Machine-learning estimates, not calculations

compound; symmetry; case; theory; remark; result
HfSiO4; I41/amd; complex of yttrium substituting for hafnium and a V_Hf vacancy; surrogate HSE06; shallow levels aren't counted; transition level above valence band (-1/-3) 2.02 eV
A-La2O3; -; complex of C occupying one La site and Y occupying one La site at nearest-neighbour separation; ML-predicted HSE06; shallow levels aren't counted; +3/+2 charge-state transition energy above the VBM 0.51 eV
theta-Al2O3; -; P on Al's site next to Sr on Al's site; ML-predicted HSE06; shallow levels aren't counted; ε(-1/-3) − E_V 6.2 eV
4H-SiC; -; single Ti atom replacing Si immediately neighbouring one Be atom in an interstitial position; ML-predicted HSE06; shallow levels aren't counted; location of ε(+2/+1) above the valence band edge 1.86 eV
monoclinic ZrO2; -; Cl on the O sublattice in the first coordination shell of the Hf_Zr substitutional defect; ML-estimated HSE06; shallow levels aren't counted; 0/-1 ionization level above the VBM 5.03 eV
α-quartz GeO2; P3121; one P atom in place of a host Ge atom and the Mg-on-Ge substitution side by side; ML-predicted HSE06; shallow levels aren't counted; location of ε(+2/+1) above the valence band edge 0.33 eV
beta-Ga2O3; -; C_O-Re_Ga complex; estimated HSE06; shallow levels aren't counted; transition level above valence band (0/-1) 3.96 eV
bulk 2H-WS2; -; Na replacing a W atom next to a C_i interstitial; ML-predicted HSE06; shallow levels aren't counted; 0/-1 level, VBM-referenced 0.34 eV
wurtzite AlN; P63mc; Y on Al's site next to interstitial Co; ML-estimated HSE06; shallow levels aren't counted; (+2/+1) level measured from the valence band maximum 1.66 eV
Hf0.5Zr0.5O2 in hafnia's polar orthorhombic form, with Hf and Zr in alternate (001) planes; -; aluminum substituting for hafnium paired with a Na_Hf substitution; surrogate HSE06; shallow levels aren't counted; ε(-1/-2) referenced to the valence band edge 1.36 eV
cuprite Cu2O; -; Sc substituting for Cu paired with a C_i interstitial; ML-HSE06; shallow levels aren't counted; +2/+1 level, VBM-referenced 0.34 eV
MgO; Fm-3m; Na_Mg-Ni_i complex; surrogate HSE06; shallow levels aren't counted; 0/-1 charge-state transition energy above the VBM 4.58 eV
anatase TiO2; -; Fe on Ti's site next to Mg on Ti's site; ML-predicted HSE06; shallow levels aren't counted; -1/-2 charge-state transition energy above the VBM 1.35 eV
wurtzite GaN; P63mc; vacancy on the Ga sublattice immediately neighbouring La at a site normally held by Ga; surrogate HSE06; shallow levels aren't counted; ε(-1/-2) above the valence band maximum 1.98 eV
sphalerite (ZnS); -; nearest-neighbor pair of a chlorine atom at an interstitial site and a Si_S substitution; ML-predicted HSE06; shallow levels aren't counted; transition level above valence band (+3/+1) 0.1 eV
zinc-blende GaAs; -; Sb on Ga's site next to Se on As's site; ML-HSE06; shallow levels aren't counted; thermodynamic charge transition level (+3/+1) from the valence band 0.81 eV